Rough figures, taken from calculations and perturbed at random

Task: estimate the approximate hybrid DFT (HSE06) result for the Ge-Si pair (Ge$_{\mathrm{Si}}$–Si$_{\mathrm{i}}$) in Si.
Answer: E$_b$ for neutral pair from neutral constituents (> 0 is attractive) 0.57 eV

Q: What does approximate hybrid DFT (HSE06) give for Si on Hf's site next to Si on Hf's site in monoclinic HfO2 [P21/c]?
A: The E$_b$ for Si$_{\mathrm{Hf}}$[0] + Si$_{\mathrm{Hf}}$[+] ⇌ (Si$_{\mathrm{Hf}}$-Si$_{\mathrm{Hf}}$)[+] (> 0 is attractive) is 1.24 eV.

Q: What does approximate hybrid DFT (HSE06) give for the O-O pair (O$_{\mathrm{N}}$–O$_{\mathrm{N}}$) in B1 N1 [F-43m]?
A: The E$_b$ for neutral pair from neutral constituents (> 0 is attractive) is 2.24 eV.

Q: What does approximate hybrid DFT (HSE06) give for the Zr-vacancy pair (Zr$_{\mathrm{Si}}$–v$_{\mathrm{Si}}$) in α-quartz SiO$_2$ [P3$_2$21] (remark: Zr_Si–v_Si(-4) can rearrange into a lower defect; Zr_Si–v_Si(-4) has rearranged away from the named sites; Zr_Si–v_Si(-4) may not be converged; Zr_Si–v_Si can rearrange into a lower defect; v_Si(-4) may not be converged)?
A: The E$_b$ for Zr$_{\mathrm{Si}}$[0] + v$_{\mathrm{Si}}$[4-] ⇌ (Zr$_{\mathrm{Si}}$-v$_{\mathrm{Si}}$)[4-] (> 0 is attractive) is 1.62 eV.

Q: What does approximate hybrid DFT (HSE06) give for the Al-In pair (Al$_{\mathrm{Ga}}$–In$_{\mathrm{Ga}}$) in Ga1 N1?
A: The E$_b$ for neutral pair from neutral constituents (> 0 is attractive) is -0.14 eV.

Task: estimate the approximate hybrid DFT (HSE06) result for the Ca-Sr pair (Ca$_{\mathrm{Zr}}$–Sr$_{\mathrm{Zr}}$) in monoclinic ZrO$_2$ [P2$_1$/c] (remark: the host may rearrange around Ca_Zr–Sr_Zr(0); the host may rearrange around Ca_Zr(0); the host may rearrange around Sr_Zr(0)).
Answer: E$_b$ for Ca$_{\mathrm{Zr}}$[0] + Sr$_{\mathrm{Zr}}$[0] ⇌ (Ca$_{\mathrm{Zr}}$-Sr$_{\mathrm{Zr}}$)[0] (> 0 is attractive) 1.7 eV

Q: What does approximate hybrid DFT (HSE06) give for the O-vacancy pair (O$_{\mathrm{N}}$–v$_{\mathrm{Al}}$) in Al1 N1 (remark: v_Al can rearrange into a lower defect)?
A: The E$_b$ for O$_{\mathrm{N}}$[+] + v$_{\mathrm{Al}}$[2-] ⇌ (O$_{\mathrm{N}}$-v$_{\mathrm{Al}}$)[-] (> 0 is attractive) is 2.66 eV.

Task: estimate the approximate hybrid DFT (HSE06) result for O on S's site next to Se on S's site in 2H-MoS2 [P63/mmc].
Answer: E$_b$ for neutral pair from neutral constituents (> 0 is attractive) -0.09 eV

Task: estimate the approximate hybrid DFT (HSE06) result for the F-N pair (F$_{\mathrm{O}}$–N$_{\mathrm{O}}$) in rhombohedral LaAlO$_3$ [R-3c].
Answer: E$_b$ for neutral pair from neutral constituents (> 0 is attractive) 3.58 eV

Task: estimate the approximate hybrid DFT (HSE06) result for the S-Ga pair (S$_{\mathrm{O}}$–Ga$_{\mathrm{i}}$) in beta-Ga$_2$O$_3$ [C2/m] (remark: S_O–Ga_i(+3) may not be converged).
Answer: E$_b$ for S$_{\mathrm{O}}$[0] + Ga$_{\mathrm{i}}$[3+] ⇌ (S$_{\mathrm{O}}$-Ga$_{\mathrm{i}}$)[3+] (> 0 is attractive) 0.33 eV

Q: What does approximate hybrid DFT (HSE06) give for the Hf-N pair (Hf$_{\mathrm{Al}}$–N$_{\mathrm{O}}$) in theta-Al$_2$O$_3$?
A: The E$_b$ for Fermi level at the conduction band minimum (> 0 is attractive) is -0.12 eV.

Task: estimate the approximate hybrid DFT (HSE06) result for the Al-B pair (Al$_{\mathrm{Si}}$–B$_{\mathrm{C}}$) in 4H-SiC [P6$_3$mc].
Answer: E$_b$ for Al$_{\mathrm{Si}}$[-] + B$_{\mathrm{C}}$[-] ⇌ (Al$_{\mathrm{Si}}$-B$_{\mathrm{C}}$)[2-] (> 0 is attractive) -0.81 eV

Q: What does approximate hybrid DFT (HSE06) give for the N-Ti pair (N$_{\mathrm{O}}$–Ti$_{\mathrm{Hf}}$) in zircon-type HfSiO$_4$?
A: The E$_b$ for N$_{\mathrm{O}}$[-] + Ti$_{\mathrm{Hf}}$[-] ⇌ (N$_{\mathrm{O}}$-Ti$_{\mathrm{Hf}}$)[2-] (> 0 is attractive) is -0.06 eV.

Q: What does approximate hybrid DFT (HSE06) give for N on O's site next to interstitial H in MgO [Fm-3m]?
A: The E$_b$ for Fermi level at the conduction band minimum (> 0 is attractive) is 0.03 eV.

Q: What does approximate hybrid DFT (HSE06) give for the Ag-Mg pair (Ag$_{\mathrm{Zn}}$–Mg$_{\mathrm{Zn}}$) in O1 Zn1?
A: The E$_b$ for Fermi level at the valence band maximum (> 0 is attractive) is -0.15 eV.

Task: estimate the approximate hybrid DFT (HSE06) result for the Sn-Te pair (Sn$_{\mathrm{In}}$–Te$_{\mathrm{As}}$) in CuAu-I ordered In$_{0.5}$Ga$_{0.5}$As [P-4m2] (ordered alloy phase).
Answer: E$_b$ for neutral pair from neutral constituents (> 0 is attractive) -1.21 eV